Learned estimates of DFT results for possibly hypothetical materials

Calculations on Pt vacancy diffusion in MnPt₂ (Pnma, #62) (path: the easiest) with ML-r2SCAN on a learned potential's paths yield a migration barrier Em of 1.43 eV.
Calculations on O vacancy diffusion in Ba₂PdZrO₆ (P2₁/c, #14) (ion charge: -2, path: the easiest) with ML-r2SCAN on a learned potential's paths yield a migration barrier Em of 1.02 eV.